Surrogate-model predictions for materials that may not exist (not calculations):

With ML-r2SCAN with HSE06's shift, we obtain for glassy Si24.6Al13.9O44.3N17.2 (remark: a learned potential made the glass; this method failed a lab check) a predicted Tauc gap of 5.58 eV. With ML-r2SCAN with HSE06's shift, we obtain for glassy gallium-germanium-selenium (45 at.% Ga, 19 at.% Ge and 36 at.% Se) (remark: a learned potential made the glass; this method failed a lab check) a predicted Tauc gap of 0.99 eV. Calculations on amorphous Zn42Hf38Si20 oxide with ML-r2SCAN with HSE06's shift (remark: a learned potential made the glass; this method failed a lab check) yield a predicted Tauc gap of 4.70 eV. Calculations on amorphous Ag5Te61Se34 with ML-r2SCAN with HSE06's shift (remark: a learned potential made the glass; this method failed a lab check) yield a predicted Tauc gap of 0.49 eV. With ML-r2SCAN with HSE06's shift, we obtain for glassy Ti21Al6.3Ta6O66.6 (remark: a learned potential made the glass; this method failed a lab check) a predicted Tauc gap of 4.15 eV. Calculations on amorphous Si44B35P21 oxide with ML-r2SCAN with HSE06's shift (remark: a learned potential made the glass; this method failed a lab check) yield a predicted Tauc gap of 7.86 eV. Calculations on amorphous Sb21Li14S50Se15 with ML-r2SCAN with HSE06's shift (remark: a learned potential made the glass; this method failed a lab check) yield a predicted Tauc gap of 1.70 eV. Calculations on glassy Ta30.63Al0.95O49.26N19.16 with ML-r2SCAN with HSE06's shift (remark: a learned potential made the glass; this method failed a lab check) yield a predicted Tauc gap of 3.53 eV. Calculations on amorphous Si79Hf21 oxide with ML-r2SCAN with HSE06's shift (remark: a learned potential made the glass; this method failed a lab check) yield a predicted Tauc gap of 6.41 eV. With ML-r2SCAN with HSE06's shift, we obtain for amorphous Sn74As26 oxide (remark: a learned potential made the glass; this method failed a lab check) a predicted Tauc gap of 2.52 eV. With ML-r2SCAN with HSE06's shift, we obtain for amorphous Sb36Ge23Te35In6 (remark: a learned potential made the glass; this method failed a lab check) a predicted Tauc gap of 0.30 eV. With ML-r2SCAN with HSE06's shift, we obtain for amorphous Al59B21Y20 oxide (remark: a learned potential made the glass; this method failed a lab check) a predicted Tauc gap of 6.15 eV. With ML-r2SCAN with HSE06's shift, we obtain for glassy Al24.7Sr21O46.7N7.6 (remark: a learned potential made the glass; this method failed a lab check) a predicted Tauc gap of 4.04 eV. Calculations on glassy Hf29.4Ti6.2Al3.1O31.9N29.4 with ML-r2SCAN with HSE06's shift (remark: a learned potential made the glass; this method failed a lab check) yield a predicted Tauc gap of 3.11 eV. With ML-r2SCAN with HSE06's shift, we obtain for glassy Te14.8Bi13.3Ga6.3Al2.6O63 (remark: a learned potential made the glass; this method failed a lab check) a predicted Tauc gap of 3.63 eV. With ML-r2SCAN with HSE06's shift, we obtain for glassy Hf24.1Ba12.6Ti2.8O49N11.5 (remark: a learned potential made the glass; this method failed a lab check) a predicted Tauc gap of 3.77 eV. Calculations on glassy germanium-arsenic-tellurium (16 at.% Ge, 14 at.% As and 70 at.% Te) with ML-r2SCAN with HSE06's shift (remark: a learned potential made the glass; this method failed a lab check) yield a predicted Tauc gap of 0.65 eV. Calculations on glassy barium-arsenic-tellurium-sulfur (21 at.% Ba, 3 at.% As, 62 at.% Te and 14 at.% S) with ML-r2SCAN with HSE06's shift (remark: a learned potential made the glass; this method failed a lab check) yield a predicted Tauc gap of 1.03 eV. Calculations on glassy Sr29.5Al12.1P3.1O55.4 with ML-r2SCAN with HSE06's shift (remark: a learned potential made the glass; this method failed a lab check) yield a predicted Tauc gap of 4.65 eV. Calculations on glassy germanium-arsenic-tellurium (14 at.% Ge, 9 at.% As and 77 at.% Te) with ML-r2SCAN with HSE06's shift (remark: a learned potential made the glass; this method failed a lab check) yield a predicted Tauc gap of 0.62 eV. Calculations on amorphous Ge13Sb8Te53Se26 with ML-r2SCAN with HSE06's shift (remark: a learned potential made the glass; this method failed a lab check) yield a predicted Tauc gap of 0.81 eV. With ML-r2SCAN with HSE06's shift, we obtain for glassy Al17.2Zr9.7La6.7Ti3.7O62.7 (remark: a learned potential made the glass; this method failed a lab check) a predicted Tauc gap of 4.61 eV. Calculations on glassy zirconium-antimony-selenium (28 at.% Zr, 5 at.% Sb and 67 at.% Se) with ML-r2SCAN with HSE06's shift (remark: a learned potential made the glass; this method failed a lab check) yield a predicted Tauc gap of 1.74 eV. Calculations on amorphous Ca40Si40O20 oxide with ML-r2SCAN with HSE06's shift (remark: a learned potential made the glass; this method failed a lab check) yield a predicted Tauc gap of 6.35 eV. With ML-r2SCAN with HSE06's shift, we obtain for glassy germanium-antimony-tellurium (39 at.% Ge, 14 at.% Sb and 47 at.% Te) (remark: a learned potential made the glass; this method failed a lab check) a predicted Tauc gap of 0.38 eV. Calculations on glassy tin-germanium-antimony-selenium (23 at.% Sn, 26 at.% Ge, 9 at.% Sb and 42 at.% Se) with ML-r2SCAN with HSE06's shift (remark: a learned potential made the glass; this method failed a lab check) yield a predicted Tauc gap of 0.56 eV. With ML-r2SCAN with HSE06's shift, we obtain for glassy gallium-tantalum-tellurium-sulfur (12 at.% Ga, 11 at.% Ta, 54 at.% Te and 23 at.% S) (remark: a learned potential made the glass; this method failed a lab check) a predicted Tauc gap of 0.83 eV. With ML-r2SCAN with HSE06's shift, we obtain for glassy Al17.8Hf13.6Sr7.4O61.2 (remark: a learned potential made the glass; this method failed a lab check) a predicted Tauc gap of 5.73 eV. With ML-r2SCAN with HSE06's shift, we obtain for glassy Sn14.6Ga10Si7.1Y3.9O64.3 (remark: a learned potential made the glass; this method failed a lab check) a predicted Tauc gap of 3.32 eV. Calculations on amorphous Hf56Sc41Y3 oxide with ML-r2SCAN with HSE06's shift (remark: a learned potential made the glass; this method failed a lab check) yield a predicted Tauc gap of 5.44 eV. Calculations on glassy Mg20.6P16.8O62.6 with ML-r2SCAN with HSE06's shift (remark: a learned potential made the glass; this method failed a lab check) yield a predicted Tauc gap of 6.56 eV. With ML-r2SCAN with HSE06's shift, we obtain for amorphous La77P23 oxide (remark: a learned potential made the glass; this method failed a lab check) a predicted Tauc gap of 5.43 eV.